Machine-learning estimates, not calculations

{"formula": "gallium(III) antimonide", "sg": "F-43m", "case": "La hopping between interstitial positions, zinc-blende, charge state +3", "xc": "surrogate DFT-r2SCAN", "migration barrier [eV]": 1.35}
{"formula": "AlAs", "sg": "F-43m", "case": "Si migration by the interstitial mechanism, zinc-blende, charge -1", "xc": "ML-predicted DFT-HSE06", "migration barrier [eV]": 0.91}
{"formula": "nickel monosilicide", "sg": "Pnma", "case": "V_Si-mediated Ge_Si diffusion, orthorhombic", "xc": "ML-estimated DFT-r2SCAN", "migration barrier [eV]": 1.63}
{"formula": "tin(IV) oxide", "sg": "P4_2/mnm", "case": "V_O-mediated C_O diffusion, rutile, charge state -2", "xc": "ML-estimated DFT-HSE06", "migration barrier [eV]": 3.1}
{"formula": "carborundum", "sg": "F-43m", "case": "N hopping between interstitial positions, 3C, charge state -1", "xc": "estimated DFT-r2SCAN", "migration barrier [eV]": 2.43}
{"formula": "dicopper oxide", "sg": "Pn-3m", "case": "Ge hopping between interstitial positions, cuprite, charge state +4", "xc": "ML-DFT-HSE06", "migration barrier [eV]": 0.93}
{"formula": "In2O3", "sg": "Ia-3", "case": "Nb migration by the vacancy mechanism, bixbyite, on In's site, paired with a vacancy of In, charge -1", "xc": "surrogate DFT-r2SCAN", "migration barrier [eV]": 3.18}
{"formula": "Ge", "sg": "Fd-3m", "case": "Cd migration by the interstitial mechanism, diamond-cubic, charge +2", "xc": "surrogate DFT-r2SCAN", "migration barrier [eV]": 0.43}
{"formula": "disilicon dinitride oxide", "sg": "Cmc2_1", "case": "Ru hopping between interstitial positions, orthorhombic, charge state +2", "xc": "ML-estimated DFT-HSE06", "migration barrier [eV]": 0.88}
{"formula": "C", "sg": "Fd-3m", "case": "Ru migration by the interstitial mechanism, diamond-cubic, charge +2", "xc": "ML-estimated DFT-HSE06", "migration barrier [eV]": 3.29}
{"formula": "titanium(III) nitride", "sg": "Fm-3m", "case": "V_N-mediated Pd_N diffusion, rock-salt", "xc": "ML-predicted DFT-r2SCAN", "migration barrier [eV]": 3.37}
{"formula": "zirconium(III) nitride", "sg": "Fm-3m", "case": "V_Zr-mediated La_Zr diffusion, rock-salt", "xc": "estimated DFT-r2SCAN", "migration barrier [eV]": 4.14}
{"formula": "GeO2", "sg": "P3121", "case": "W migration by the interstitial mechanism, α-quartz, charge +1", "xc": "surrogate DFT-r2SCAN", "migration barrier [eV]": 1.35}
{"formula": "metallic silver", "sg": "Fm-3m", "case": "V_Ag-mediated Se_Ag diffusion, fcc", "xc": "surrogate DFT-r2SCAN", "migration barrier [eV]": 0.72}
{"formula": "Sc2O3", "sg": "Ia-3", "case": "Cl migration by the vacancy mechanism, bixbyite, on O's site, paired with a vacancy of O, charge +1", "xc": "surrogate DFT-HSE06", "migration barrier [eV]": 2.89}
{"formula": "tungsten(IV) selenide", "sg": "P6_3/mmc", "case": "Zr hopping between interstitial positions, bulk 2H, charge state 0", "xc": "ML-predicted DFT-r2SCAN", "migration barrier [eV]": 1.7}